1. MoN-ended δ-MoN-structured MoN(11−20)–Au(111) interface: ML-r2SCAN+rVV10 (remark: this method failed a lab check) work of separation 2.43 J m-2
2. cubic Ba2CeTcO6 (Fm-3m, cubic): ML-r2SCAN+U effective mass of a hole (m*h) 2.26 mₑ
3. stack of two TaFeTe4 monolayers: ML-r2SCAN+rVV10 (remark: this method failed a lab check) work of separation 0.360 J m-2
4. amorphous SiO2/HfO2 with a mixed-oxide dipole layer (75% Yb, 25% Lu): ML-r²SCAN (remark: a learned potential made the glass; this method failed a lab check; the HfO2 is largely crystalline) Vth change -0.262 V
5. tetragonal Cu4CdZnSi2S8 (P-42m, tetragonal): ML-r²SCAN E_form -0.64 eV/atom
6. rhombohedral ScCdPO (R-3m, rhombohedral): ML-r²SCAN predicted bandgap energy 0.96 eV
7. orthorhombic La2PtAl (Cmmm, orthorhombic): ML-r²SCAN bulk modulus K 61 GPa
8. orthorhombic Ca2Th3Ga3N4 (Cmm2, orthorhombic): ML-r2SCAN+rVV10 (remark: without LO-TO splitting) highest phonon wavenumber at q = 0 (without LO–TO splitting) 567 cm^-1
9. Cs2TeCl6 (Fm-3m): ML-r2SCAN+rVV10 predicted bandgap energy 2.81 eV
10. amorphous GeSbSe (atomic ratio Ge:Sb:Se = 10:9:81): ML-HSE (remark: a learned potential made the glass) predicted band gap excluding tail states 2.03 eV
11. Zn4P6N12Se (Pmmm), Ni on Zn's site: ML-r2SCAN with HSE06 band edges (remark: further charges may be stable) (0/−1) thermodynamic transition level above the valence band edge 3.49 eV
12. orthorhombic LaAg5Te4 (Immm, orthorhombic): ML-r2SCAN+rVV10 effective mass of a hole (m*h) 0.33 mₑ
13. RbTaO3 (C2/m), V on Ta's site: ML-DD-RSH-CAM (remark: further charges may be stable) (0/−1) thermodynamic transition level above the valence band edge 3.48 eV
14. rhombohedral RbNdSe2(10-14)/rhombohedral RbSmS2(0001) heterojunction: ML-r2SCAN+rVV10 with HSE06 band edges (remark: 4f levels left out) VBO (RbNdSe2 − RbSmS2) -1.46 eV
15. trigonal SrSb4O11 (P-3m1, trigonal): ML-HSE high-frequency dielectric constant 3.20
16. monoclinic Gd6As2PS3 (C2/m, monoclinic): ML-r2SCAN+rVV10 predicted bandgap energy 0.00 eV